Surrogate-model predictions

Formula	Theory	Work of separation [J/m²]
orthorhombic YSi (111)/tetragonal Pd4Se (110)	surrogate r²SCAN+rVV10	3.65
cubic Li3Sb (111)/orthorhombic BaH2 (001)	surrogate r²SCAN+rVV10	0.79
cubic Ge (100)/cubic IrP3 (100)	surrogate r²SCAN+rVV10	1.58
orthorhombic BaPdS2 (110)/cubic AlAs (110)	surrogate r²SCAN+rVV10	0.57